ML-r²SCAN gives Li3WO4Cl (P4/nmm) an ion-clamped dielectric constant of 2.7.
ML-r²SCAN on a learned potential's paths predicts that migration of the N vacancy in ScTi4N5 (I4/m) (path: the easiest) has a migration energy barrier of 3.2 eV.
ML-r²SCAN+U gives Ce3CdCo2O9 (Cmcm) a predicted band-gap energy of 1.2 eV.
ML-r²SCAN with HSE06 band edges gives a vacancy on the F sublattice (V_{F}) in lanthanum sulfofluoride (P63/mmc) (remark: further charges may be stable) a (+1/0) donor level above the valence band of 3.1 eV.